Estimates, from a fitted model

Columns: ML-estimated atomic volume Ω [Å³ per atom]; ML-estimated bulk modulus B [GPa]; ML-estimated formation energy [eV atom⁻¹]; ML-estimated Debye temperature [K]; ML-estimated melting point [K]
Cu₂MnO₇S, 11.57, 67, -1.35, 410, 1094
Mg₃NTi₃, 16.57, 98, -0.58, 500, 1512
Ca₀.₄Gd₁.₂₅Ba₁.₁₅Mo₀.₂Ni₃O₇.₁, 12.56, 121, -2.37, 390, 1833
BaY2Se4, 28.4, 55, -2.25, 240, 1822
As₂F₃I₂, 25.7, 12.0, -1.27, 140, 394
BCCe₃Cl₃, 21.7, 64, -1.74, 270, 1650
Li2PbBr6 (Fm-3m), 28.2, 18.4, -1.16, 140, 615
GdMgSe, 24.1, 59, -1.39, 250, 1872